Properties predicted by machine learning for real and hypothetical materials:

Ca4CoSn2 (C2/m)
functional: ML-r²SCAN
reflectivity (450 nm): 46.7 %

Sc6PtMg5 (Cmmm)
functional: ML-r²SCAN
reflectivity (450 nm): 48.0 %

Mo5Si2V (P-4m2)
functional: ML-r²SCAN
reflectivity (450 nm): 60.3 %

AlMn2Pd5 (P4/mmm)
functional: ML-r²SCAN
reflectivity (450 nm): 58.6 %

Ba6SrCa2 (Fmmm)
functional: ML-r²SCAN
reflectivity (450 nm): 49.8 %

CoSi2Sr (Cmcm)
functional: ML-r²SCAN
reflectivity (450 nm): 36.3 %

Bi2Nb5SrTi2Zn2 (Amm2)
functional: ML-r²SCAN
reflectivity (450 nm): 51.2 %

CuP4Rh (I4/mcm)
functional: ML-r²SCAN
reflectivity (450 nm): 44.3 %

BiSe (R-3m)
functional: ML-r²SCAN
reflectivity (450 nm): 60.6 %

CoIr4Zn2 (I4/mmm)
functional: ML-r²SCAN
reflectivity (450 nm): 64.9 %

Al5Au6Mn4Sc12 (Pmc21)
functional: ML-r²SCAN
reflectivity (450 nm): 48.3 %

Ag3Ge4Sr2Ti (P4mm)
functional: ML-r²SCAN
reflectivity (450 nm): 45.0 %

PdZnTiTe3 (P21/m)
functional: ML-r2SCAN+rVV10
reflectivity (450 nm): 42.4 %

Ag2GaSr2 (C2/m)
functional: ML-r²SCAN
reflectivity (450 nm): 58.0 %

ScPt2Ti3 (C2/m)
functional: ML-r²SCAN
reflectivity (450 nm): 47.6 %

Al3Ir4Li (I4/mmm)
functional: ML-r2SCAN+rVV10
reflectivity (450 nm): 42.4 %

CuIn2Ir (P4/mmm)
functional: ML-r²SCAN
reflectivity (450 nm): 46.2 %

Ag2Pd3Se6 (C2/m)
functional: ML-r²SCAN
reflectivity (450 nm): 58.1 %

GeMoSbZr (P4/nmm)
functional: ML-r²SCAN
reflectivity (450 nm): 50.4 %

La3Rh2Te (R-3c)
functional: ML-r²SCAN
reflectivity (450 nm): 45.2 %

Ni3Pd (P4/mmm)
functional: ML-r²SCAN
reflectivity (450 nm): 67.0 %

La6IrRh5 (P42/n)
functional: ML-r²SCAN
reflectivity (450 nm): 48.4 %

Al3IrRe (I41/amd)
functional: ML-r²SCAN
reflectivity (450 nm): 40.5 %

Ag3CaGa7Ir6Zn (P1)
functional: ML-r²SCAN
reflectivity (450 nm): 46.7 %